Formula; Symmetry; Functional; Remark; Result
MgCd2O3; Cmc21; ML-r²SCAN+rVV10; -; volumetric mass density 5.7 g/cm^3
Au2ScMg3Ca; P2/m; ML-r2SCAN; -; energy of the lowest plasmon mode 11 eV
Na5NI2; R-3m; ML-r2SCAN; -; θ_Debye 233 K
PaCoPb; F-43m; ML-r²SCANh; -; V/N 22 Å3/atom
hexagonal Si3N4 (0001)/YSi (010) stack; -; ML-r²SCAN+rVV10; -; shortest nearest-neighbor distance across the interface 2.3 angstrom
WPt12Au3; P4/mmm; ML-r2SCAN; -; imaginary part of the interband dielectric function at 1.25 eV 55
SnInSe; R-3m; ML-r2SCAN; -; reflectance at 650 nm 34 %
Fe2Y2O2SeS; P4mm; ML-r2SCAN; -; IIR of the strongest band 2209 km/mol
Ni5CrTi4; P4/mmm; ML-r2SCAN; -; minimum Drude plasma frequency over polarization directions 2.7 eV
HfBiGe2O8; I-4m2; ML-r2SCAN; -; AU 1.5
FeMgSr4N4; Cm; ML-r2SCAN; -; volumetric mass density 4.3 g/cm^3
NaNdC2O6; Pmc2_1; ML-r²SCAN+rVV10; 4f levels left out; estimated direct band gap deformation potential ∂Eg,dir/∂ln V -2.2 eV